A fitted model's guesses for known or invented materials.

scandium titanium nitride Sc$_3$Ti$_2$N$_4$ (C2/m) by ML-r2SCAN => enthalpy of formation -1.88 eV/atom
Ca4Sc3InO10 (P21/m) by ML-r2SCAN => estimated bandgap energy 3.69 eV
glassy Fe$_{84}$Si$_{10}$Ta$_6$ by ML-r2SCAN (remark: a learned potential made the glass) => mass density (ρ) 8.18 g/cm³
BaZnF4 (Cmc21), S on F's site by ML-HSE06 (remark: further charges may be stable) => (0/-) acceptor level above the valence band 2.90 eV
intermetallic Ca$_3$AuSn$_2$ (P4/mmm) by ML-r2SCAN => shear modulus of elasticity 24.5 GPa
Cs$_2$CaBrCl$_3$ (Immm) by ML-r2SCAN+rVV10 => electron effective mass 0.43 m₀
W$_5$Si$_3$(101) covered by Au(111) by ML-r2SCAN+rVV10 (remark: this method failed a lab check) => interfacial cleavage energy 2.90 J m-2
PtVSbS$_6$ (P312), (11-23) surface by ML-r2SCAN => VBM depth below vacuum 5.76 eV